Machine-learning estimates for materials that may not exist

compound & symmetry & theory & shear modulus G [GPa] \\
\hline
Pd$_{9}$Al$_{2}$Mn$_{3}$Sc$_{2}$Mg$_{4}$ & P3m1, #156 & ML-r²SCAN & 37.8 \\
Li4Cr3UO14 & P-1 & ML-r²SCAN & 17.7 \\
Hg$_{2}$Ge$_{2}$As$_{3}$P & C2, #5 & ML-r2SCAN+rVV10 & 32.0 \\
Sb7AlSi2 & I4/mmm & ML-r²SCAN & 24.1 \\
Mg7Cd3O10 & P4/mmm & ML-r²SCAN & 86 \\
CrVHf$_{3}$Ba$_{2}$O$_{11}$ & C2/m, #12 & ML-r2SCAN+U & 78 \\
VZrB & P$\bar{6}$m2, #187 & ML-r²SCAN & 87 \\
Ru$_{9}$Pd$_{10}$Ga$_{4}$Sc$_{12}$Mg$_{3}$ & P1, #1 & ML-r²SCAN & 59 \\
CuMgO2 & Cmmm & ML-r2SCAN+U & 78 \\
Ce$_{3}$Y$_{3}$Si$_{14}$Pt$_{8}$ & P$\bar{4}$, #81 & ML-r²SCAN & 64 \\
YSr$_{2}$Po$_{3}$ & P$\bar{3}$m1, #164 & ML-r²SCAN & 21.6 \\
Bi$_{2}$Ni$_{3}$Co$_{3}$Sb$_{2}$Se$_{4}$ & P4mm, #99 & ML-r²SCAN & 36.5 \\
TcSn$_{2}$Zr$_{12}$SiO$_{32}$ & C2, #5 & ML-r²SCAN & 69 \\
GaCu$_{2}$Se$_{3}$ & Cc, #9 & ML-r²SCAN & 24.6 \\
Ag$_{4}$Pd$_{3}$Sc & P4/mmm, #123 & ML-r²SCAN & 41.3 \\
Zn$_{2}$Lu$_{2}$O$_{5}$ & Pnnm, #58 & ML-r²SCAN & 54 \\